Compound & Space group & System & Functional & Surface energy [J/m2] \\
\hline
hexagonal Bi2 La6 Rh1(10-10) surface & P-62m, hexagonal & - & ML-r2SCAN+rVV10 & 0.84 \\
tetragonal Cs8 Cu1 O2 Te1(100) surface & P-4m2, tetragonal & - & ML-r2SCAN+rVV10 & 0.13 \\
hexagonal Si1 V1 Y1(120) surface & P-62m, hexagonal & - & ML-r2SCAN & 1.53 \\
tetragonal Cu4 Fe1 In5 Zn1(102) surface & P-4m2, tetragonal & - & ML-r2SCAN & 0.95 \\
triclinic H1 Hg1 K2 S4 Sb1(010) surface & P-1, triclinic & - & ML-r2SCAN+rVV10 & 0.29 \\
tetragonal As2 Ca3 Pd5 Zn1(001) surface & P4/mmm, tetragonal & - & ML-r2SCAN & 0.82 \\
CoTiNbO6 & P42nm & (110) surface & ML-r2SCAN & 1.03 \\
orthorhombic Cd1 Ga1 N1 O1(010) surface & Pca2_1, orthorhombic & - & ML-r2SCAN & 1.07 \\
cubic Al2 As1(331) surface & Fm-3m, cubic & - & ML-r2SCAN & 0.48 \\
rhombohedral Os1 Ti3 Y1 Zr1(01-12) surface & R3m, rhombohedral & - & ML-r2SCAN & 1.69 \\
tetragonal C2 Pt1 Si1(110) surface & P-4m2, tetragonal & - & ML-r2SCAN & 1.65 \\
orthorhombic Cu6 Pt11 Zr3(101) surface & Amm2, orthorhombic & - & ML-PBEsol & 2.02 \\
BaHgSnTe4 & P4/nbm & (111) surface & ML-r2SCAN+rVV10 & 0.39 \\
orthorhombic Ba2 Bi3 Mg1 Tl3(122) surface & Amm2, orthorhombic & - & ML-r2SCAN+rVV10 & 0.52 \\
tetragonal In1 Pd2 S2(201) surface & P4/mbm, tetragonal & - & ML-r2SCAN & 0.52 \\
cubic Ac2 Hf2 O7(331) surface & Fd-3m, cubic & - & ML-r2SCAN & 1.43 \\
TaCr & R-3m & (01-18) surface & ML-r2SCAN & 3.08 \\
orthorhombic Co1 Mg38 Ni1 O20 S20(111) surface & P2_12_12, orthorhombic & - & ML-r2SCAN+U+rVV10 & 1.25 \\
TmV9Co3B14 & P6/mmm & (10-10) surface & ML-r2SCAN & 3.06 \\
orthorhombic C2 Si1 V5(010) surface & Immm, orthorhombic & - & ML-r2SCAN & 2.88 \\
cubic Ca1 Fe2 Ta1(110) surface & Fm-3m, cubic & - & ML-r2SCAN & 0.89 \\
orthorhombic Mg2 Ni1(001) surface & Pnma, orthorhombic & - & ML-r2SCAN & 1.00 \\
trigonal Be1 Hf1 N2(01-12) surface & P3m1, trigonal & - & ML-PBEsol & 1.44 \\
Sc3Zr2Ga & Cmmm & (131) surface & ML-r2SCAN+rVV10 & 1.59 \\